Calculated results with some random noise added

α-GaN, In_Ga substitution paired with a F_i interstitial by approximate HSE06 (remark: In_Ga–F_i(+1) is lower with its parts further apart; In_Ga–F_i can rearrange into a lower defect; the host may rearrange around In_Ga–F_i(+1)) -> energy of the +1/-1 transition above the valence band top 0.46 eV